Machine-learning estimates for known or invented materials (not simulated directly).

a-Y0.57Sc0.35Ta0.08O1.58 by ML-r²SCAN (remark: a learned potential made the glass) → static dielectric constant 19.8
a-Sc0.08As0.29Se0.63 by ML-r2SCAN+rVV10 (remark: a learned potential made the glass) → energy of formation -0.22 eV/atom
ScMgIn2 in Cmcm by ML-r²SCAN → compression modulus 61 GPa
LiCdScF6 in P6322 by ML-r2SCAN+rVV10 → predicted bandgap 6.16 eV